Surrogate-model predictions for materials that may not exist (not simulated directly)

We ran ML-r2SCAN on Tm2IrC2 [I4/mmm] and found that its ħω_p is 3.84 eV.
We ran ML-r²SCAN+rVV10 on melt-quenched amorphous titanium lanthanum oxide (La/(Ti+La) = 0.44) (remark: a learned potential made the glass) and found that its energy of formation from the elements is -3.59 eV per atom.
We ran ML-DD-RSH-CAM on a vacancy on the F sublattice in sulfur hexafluoride (SF₆) [Im3̄m] (remark: further charges may be stable) and found that its (+/0) level relative to the valence band maximum is 6.23 eV.
We ran ML-r²SCAN+rVV10 with HSE06 band edges on Br substituting for Se in MoSe₄W [P6̄m2] (remark: further charges may be stable) and found that its (+/0) level relative to the valence band maximum is 1.01 eV.
When a (1 1 0)-oriented surface of iron trialuminide (FeAl₃) [Fm3̄m] is calculated with ML-r2SCAN, the E_ads(F) from r2SCAN is -1.67 eV.
When melt-quenched amorphous TaSiON (20.2 at.% Ta, 14.6 at.% Si, 36.5 at.% O and 28.7 at.% N) is calculated with ML-r²SCAN+rVV10 (remark: a learned potential made the glass), the material density is 6.62 g cm⁻³.
We ran ML-r2SCAN on Mo alloyed with N (T = 550 K) and found that its ΔG_seg (bulk → GB) is -2.17 eV.
When C substituting for As in As₃SbSi₂Zn₂ [C2] is calculated with ML-r²SCAN with HSE06 band edges (remark: further charges may be stable), the (0/−) level relative to the valence band maximum is 0.03 eV.
When In₀.₂₅Al₀.₃₇₅Ga₀.₃₇₅As/GaAs₁₋ₓSbₓ (x = 0.4375) on InP(110) is calculated with ML-HSE06 with spin–orbit coupling (remark: this method failed a lab check), the valence band offset Ev(first layer) − Ev(second layer) is -0.50 eV.
When Ga₉Pd₂Sc₃ [Immm] is calculated with ML-r2SCAN, the modulus of elasticity in shear is 55 GPa.
We ran ML-r2SCAN on LiS₄Sr [C2] and found that its bulk modulus K is 32.5 GPa.
When InAs/ZnₓMg₁₋ₓTe (x = 0.375) on InAs(001) is calculated with ML-HSE06 with spin–orbit coupling (remark: this method failed a lab check), the valence band offset Ev(first layer) − Ev(second layer) is 0.42 eV.
We ran ML-r2SCAN on a (0 0 1)-oriented surface of BF₆Ga [P4/nmm] (from the bulk band edges) and found that its E_vac − E_VBM is 11.41 eV.
When amorphous Si95Ta5 oxide is calculated with ML-r²SCAN+rVV10 (remark: a learned potential made the glass), the material density is 2.47 g cm⁻³.
We ran ML-r²SCAN+rVV10 on a cubic SrTiO₃(100)/orthorhombic GeS(100) stack (remark: this method failed a lab check) and found that its separation work is 0.62 J m-2.
We ran ML-r²SCAN with HSE06 band edges on a vacancy on the S sublattice in NOS₂Tb₃ [C2/m] (remark: further charges may be stable; 4f levels left out) and found that its (+/0) level relative to the valence band maximum is 2.47 eV.
We ran ML-r²SCAN+rVV10 on a Cu(001) coating on TaC(001) (rock salt structure) (remark: this method failed a lab check) and found that its ideal work of separation (W_sep) is 2.50 J m-2.
We ran ML-r2SCAN on the (10-1) surface of Ba2Ca2Ir3C5 [C2/m] and found that its work function is 2.57 eV.
When CoN₄TaZn₃ [P1̄] is calculated with ML-r2SCAN, the estimated band gap Eg is 0.44 eV.
When CoPt on GaP(001) is calculated with ML-r2SCAN, the specific interface energy γi is 0.59 J m-2.
We ran ML-r²SCAN+D3 on melt-quenched amorphous Ge–Si–Te–Se (33 at.% Ge, 8 at.% Si, 21 at.% Te and 38 at.% Se) (remark: a learned potential made the glass) and found that its estimated band gap Eg excluding band-tail states is 1.35 eV.
We ran ML-r2SCAN on Cu₃La₂Nb₃Se₁₂ [P1̄] and found that its high-frequency dielectric constant is 11.8.
When C₂₀H₁₆N₂O₈ [P1̄] is calculated with ML-r²SCAN+rVV10, the electron effective mass m* is 6.0 m_0.
We ran ML-r2SCAN on Cu₂Ge₂Sm [Pnnm] and found that its bulk modulus K is 109 GPa.
We ran ML-r2SCAN on a (1 0 2)-oriented surface of ErRbTe₂ [P4̄2₁m] and found that its r²SCAN adsorption energy of NH₃ is -1.09 eV.
We ran ML-r²SCAN with HSE06 band edges on Zr substituting for Sm in C₂CsO₆Sm [C2/c] (under the most favorable growth conditions for the defect) (remark: further charges may be stable) and found that its formation energy with the Fermi level at midgap is 0.64 eV.
When CdGa₃S₄Se [I4/mmm] is calculated with ML-r²SCAN, without spin-orbit coupling, over all directions, the electron effective mass m* is 0.36 m_0.
We ran ML-r2SCAN on HfPd3 on In2AsP(001) and found that its specific interface energy γi is 1.03 J m-2.
When Sm on Mg's site in MgIn4As4S [R3m] is calculated with ML-r²SCAN+rVV10 with HSE06 band edges (remark: further charges may be stable; 4f levels left out), the (+/0) level relative to the valence band maximum is 0.67 eV.
We ran ML-r²SCAN with HSE06 band edges on P substituting for C in germanium carbide (GeC) [R3m] (under the most favorable growth conditions for the defect) (remark: further charges may be stable) and found that its formation energy with the Fermi level at midgap is 1.42 eV.
We ran ML-r2SCAN on amorphous Sn52Sb31Te17 oxide (remark: a learned potential made the glass) and found that its dielectric constant κ (static) is 15.0.
When C₂O₉Ta₂ [C2/m] is calculated with ML-r2SCAN, the estimated band gap Eg is 3.30 eV.